A fitted model's guesses for possibly hypothetical materials (not simulated directly):

## amorphous Ga91Al9 oxide
an ML model of a learned potential results
ρ: 4.17 g/cm3

## monoclinic ScMg2Ba2LiN4 (P2_1, no. 4)
ML-DFT-r2SCAN results
estimated Eg: 2.19 eV

## amorphous Ge28Se53Te19
ML-r2SCAN with HSE06's shift results
remark: a learned potential made the glass; this method failed a lab check
estimated E_Tauc: 1.24 eV

## La3Zr/a-ZrO2 gate stack
ML-DFT-r2SCAN results
remark: a learned potential made the glass; this method failed a lab check
Φm,eff: 3.59 eV

## trigonal MgCsSbCl6 (P312, no. 149)
ML-r2SCAN+rVV10 results
electron effective mass m*: 1.84 mₑ

## GeC3 (R-3m)
ML-DFT-r2SCAN results
electrical resistivity at 300 K: 16.0 μΩ·cm

## bcc Mo (110) on top of monoclinic ZnSiO3 (110)
ML-r2SCAN+rVV10 results
remark: this method failed a lab check
work of separation: 1.95 J/m^2

## cubic NbAu3Te4 (P-43m, no. 215), In substituting for Te (In_{Te})
ML-DFT-HSE06 results
remark: further charges may be stable
acceptor ionization energy (0/−): 0.43 eV

## (0001) rhombohedral AlV3Zr2 surface (R-3m, no. 166)
ML-DFT-PBEsol results
vacuum work function: 3.63 eV

## amorphous Si24Te76
ML-r2SCAN+D3 results
remark: a learned potential made the glass
estimated Eg (without band tails): 1.23 eV

## rhombohedral PtTi3N (R-3c, no. 167), neutral vacant N site (Va_{N}), N-rich
ML-DFT-r2SCAN results
defect formation energy: 4.66 eV

## La2TiZnN2O2 (P-4m2)
ML-DFT-r2SCAN results
K0: 135 GPa